{"compound": "monoclinic Ho₄FeS₇ (holmium iron sulfide)", "space_group": "C2/m, #12", "method": "ML-DFT-r2SCAN", "remark": "4f moments left out", "d ln M/d ln V": 0.11}
{"compound": "triclinic Ga₆Cu₂AgLi₃O₁₂", "space_group": "P1̄, #2", "method": "ML-DFT-r2SCAN", "volume [Å3/atom]": 10.3}